Estimated by a model fitted to DFT

Crystal	Space group	System	Method	Remark	Result
hexagonal La2O3	P-3m1	Sb on La's site next to interstitial H	ML-estimated HSE06	shallow levels aren't counted	transition level above valence band (+1/-1) 3.34 eV
HfO2	P21/c	Cd migration by the interstitial mechanism, monoclinic, charge +2	ML-estimated r²SCAN	-	migration barrier 2.49 eV